Values estimated by a neural network for real and hypothetical materials (not calculations).

With ML-r2SCAN, we obtain for Ce2PaSi5Ir3Os [Ibam] a highest spin moment in any atom-centred sphere of 0.80 Bohr magnetons. Calculations on the Ni-Au compound NiAu4 [P4/mmm] with ML-r2SCAN yield a highest spin moment in any atom-centred sphere of 0.70 Bohr magnetons. Calculations on the aluminum cobalt gallium oxide Al2Co2Ga2O [C2/m] with ML-r2SCAN yield a highest spin moment in any atom-centred sphere of 0.82 Bohr magnetons. Calculations on Sr2Fe4AsP3 [Amm2] with ML-r2SCAN yield a highest spin moment in any atom-centred sphere of 2.60 Bohr magnetons. Calculations on the gadolinium iodide GdI3 [Cmcm] with ML-r2SCAN+rVV10 yield a highest spin moment in any atom-centred sphere of 7.06 Bohr magnetons. With ML-r2SCAN, we obtain for the tungsten chromium manganese boride W2CrMn5B2 [P4/mbm] a highest spin moment in any atom-centred sphere of 1.98 Bohr magnetons. Calculations on Mg4Mn5Cr2Co2B4Mo10 [I4/mmm] with ML-r2SCAN yield a highest spin moment in any atom-centred sphere of 2.96 Bohr magnetons. Calculations on the iron zinc arsenide FeZn3As8 [R-3] with ML-r2SCAN yield a highest spin moment in any atom-centred sphere of 1.91 Bohr magnetons. With ML-r2SCAN, we obtain for BaCoTe2F12 [C2/c] a highest spin moment in any atom-centred sphere of 2.61 Bohr magnetons. Calculations on the rhenium tungsten fluoride ReW2F12 [Pcca] with ML-r2SCAN+U+rVV10 yield a highest spin moment in any atom-centred sphere of 1.42 Bohr magnetons. Calculations on the Ba-La-Co compound BaLaCo [P-3m1] with ML-r2SCAN yield a highest spin moment in any atom-centred sphere of 0.69 Bohr magnetons. With ML-r2SCAN+U, we obtain for VO(K2PO4)2 [P4/ncc] a highest spin moment in any atom-centred sphere of 0.71 Bohr magnetons.